# Approximate values from a learned model for known or invented materials (not first-principles results)

| crystal | functional | remark | E [GPa] |
|---|---|---|---|
| amorphous Sr0.6Ge0.2In0.15Ga0.05Ox | ML-r²SCAN+rVV10 | a learned potential made the glass | 62 |
| amorphous Zr83Ti9Hf8 oxide | ML-r²SCAN+rVV10 | a learned potential made the glass | 140 |
| amorphous Zn48W26S26 oxide | ML-r²SCAN+rVV10 | a learned potential made the glass | 47 |
| amorphous Ge–As–Se (29 at.% Ge, 14 at.% As and 57 at.% Se) | ML-r²SCAN+rVV10 | a learned potential made the glass | 19 |
| amorphous Zr–Si (63 at.% Zr and 37 at.% Si) | ML-DFT (r2SCAN) | a learned potential made the glass; the modulus is about 15% above a fully relaxed glass's | 133 |
| amorphous Ta70Zr22Ga8 oxide | ML-r²SCAN+rVV10 | a learned potential made the glass | 98 |
| amorphous B0.68Ba0.24Al0.08Ox | ML-r²SCAN+rVV10 | a learned potential made the glass | 44 |
| amorphous AlLaZrOx (Al:La:Zr = 80:11:9) | ML-r²SCAN+rVV10 | a learned potential made the glass | 136 |
| amorphous Si:H (35 at.% H, 2.068 g/cc) | ML-r²SCAN+rVV10 | a learned potential made the glass | 75 |
| amorphous Hf42Si42B16 oxynitride with 27% N | ML-r²SCAN+rVV10 | a learned potential made the glass | 117 |
| amorphous Si0.61Al0.21La0.18Ox | ML-r²SCAN+rVV10 | a learned potential made the glass | 74 |
| amorphous Sn0.75Al0.14Ga0.11Ox | ML-r²SCAN+rVV10 | a learned potential made the glass | 135 |
| amorphous Si-B-La-O-N (cation ratio Si:B:La = 63:31:6, N/(N+O) = 0.17) | ML-r²SCAN+rVV10 | a learned potential made the glass | 69 |
| amorphous Ge42Se41Te17 | ML-r²SCAN+rVV10 | a learned potential made the glass | 24 |
| amorphous Ge–As–Te–Se (42 at.% Ge, 19 at.% As, 24 at.% Te and 15 at.% Se) | ML-r²SCAN+rVV10 | a learned potential made the glass | 31 |
| amorphous Si-Al-B-O-N (cation ratio Si:Al:B = 64:30:6, N/(N+O) = 0.54) | ML-r²SCAN+rVV10 | a learned potential made the glass | 175 |